None of the values below was calculated or measured; each is a machine-learned estimate of what the named method would yield. Some random noise has been added.

For a system consisting of the vacancy-centred SbBe2V cluster in Si, the ML-estimated HSE06 total binding energy (neutral cluster relative to all its separate neutral parts, positive if bound) is 4.67 eV.
At the ML-estimated HSE06 level, the pair stabilization energy (energy saved by combining two neutral defects into a neutral complex) for substitutional Br on the O site as a nearest neighbour of one C atom in an interstitial position in MgO (Fm-3m) is about 3.1 eV.
For the dopant segregation energy for C at a site normally held by Si where amorphous Ga2O3 meets Si3Ge(001) (remark: an idealized interface; a learned potential made the glass), the ML-estimated r2SCAN value is -0.9 eV.
Note that the ML-estimated r2SCAN dopant segregation energy (best interface site relative to the semiconductor interior, negative if the interface is preferred) for the Sc interstitial at the interface that Si(001) forms with Ni (remark: an idealized interface) is -4.04 eV.
Evaluating the binding energy for a pair of adjacent defects in SiGe comprising Zr at a site normally held by Si and one Ba atom in place of a host Ge atom (remark: all defects neutral) with ML-estimated HSE06 gives 2.62 eV.
[ML-estimated r2SCAN+rVV10] The interfacial work of separation (both surfaces relaxed, impurity retained by the one that binds it more strongly) for Pd(001) deposited over S at an areal density of 5.8 nm^-2 on delafossite-type PdCoO2(01-12) (remark: this method has passed no lab check, and failed one on pairs that react) is 1.1 J/m².
